crystal, space group, system, functional, remark, (+1/0) charge transition level above the VBM [eV]
O4ScY, Cm, point defect Cl_O, ML-r2SCAN with HSE06 band edges, further charges may be stable, 2.19
zinc tin phosphide (ZnSnP2), I-42d, point defect Al_Zn, ML-r2SCAN with HSE06 band edges, further charges may be stable, 1.63
GeAsSe, C2/m, Ni on Se's site, ML-DD-RSH-CAM, further charges may be stable, 0.26
AgCaP, P63/mmc, point defect Se_P, ML-r2SCAN with HSE06 band edges, further charges may be stable, 0.70